Estimates for ideal, clean interfaces

Task: estimate the estimated r²SCAN+rVV10 result for a PtSn2(111) (Fm-3m)/InSe(0001) (R3m) stack (remark: this method failed a lab check: work of separation).
Answer: ideal work of separation (W_sep) 0.3 J/m²

Task: estimate the estimated r²SCAN+rVV10 result for a SrCaSn(100) (Pnma)/ZnGeN2(100) (Pna2_1) stack.
Answer: ideal work of separation (W_sep) 1.83 J/m²